# Output of a DFT surrogate for materials that may not exist (not simulated directly)

When the V(110)/Sc2Si2O7(111) interface is calculated with ML-r²SCAN+rVV10 with HSE06 band edges, the electron barrier is 1.76 eV.
When Sc3Rb7SO10 in Ibam, orthorhombic is calculated with ML-r²SCAN, the static permittivity is 9.8.
We ran ML-r²SCAN on SrAs2O6 in Pnma, orthorhombic and found that its bulk modulus is 138 GPa.
We ran ML-r²SCAN on ZnMgS2 in R-3m, rhombohedral and found that its mean lattice thermal conductivity with one isotope of each element at 300 K by the Boltzmann equation in r2SCAN is 3.06 W/(m K).
We ran ML-r²SCAN on Fe/Pd site exchange in FePd6V in P4/mmm, tetragonal (charge: 0) and found that its energy to exchange two nearby atoms is 0.16 eV.
We ran ML-r²SCAN+rVV10 with HSE06 band edges on the Au(111)/SrF2(110) interface and found that its electron barrier is 5.23 eV.
When a film of YAg on AlAs(001) is calculated with ML-r²SCAN, the interface energy is -0.75 J/m².
When the amorphous SiO2/HfO2 interface with 3.6×10¹⁴ cations per cm² (50% Be, 50% V) added as an oxide layer is calculated with ML-r²SCAN (remark: a learned potential made the glass; this method failed a lab check; the HfO2 is largely crystalline), the threshold shift is -0.007 V.
When K0.5Ag0.5TaO3/LaAl0.25Sc0.75O3 on NdGaO3(001) is calculated with an ML model of a dielectric-dependent hybrid with spin–orbit coupling (remark: this method failed a lab check), the electron barrier from the first layer into the second is 2.61 eV.
When the Pd(111)/anatase-structured TiO2(001) interface is calculated with ML-r²SCAN+rVV10 (remark: this method failed a lab check), the work of separation is 1.30 J/m².
When melt-quenched amorphous Si0.58Y0.36Al0.06O1.15N0.43 is calculated with ML-r²SCAN (remark: a learned potential made the glass), the estimated gap with tail states is 3.67 eV.
We ran ML-r²SCAN on Li2Ge2VN5 in P63mc, hexagonal and found that its energy of formation is -0.57 eV per atom.
We ran ML-HSE06 on a Hf-on-Cu substitution in VCu3Se4 in P-43m, cubic (remark: further charges may be stable) and found that its transition level above valence band (0/-1) is 1.39 eV.
We ran ML-r²SCAN on Cd4Te3Se in P-43m, cubic and found that its electronic permittivity by r2SCAN is 7.35.
We ran ML-r²SCAN+rVV10 on In5Cu2Sn6Pt3Se4 in P4/mmm and found that its estimated band gap is 0.00 eV.
We ran ML-r²SCAN on Cu/Sc site exchange in CuSc in Pm-3m, cubic (charge: 0) and found that its energy to exchange two nearby atoms is 1.96 eV.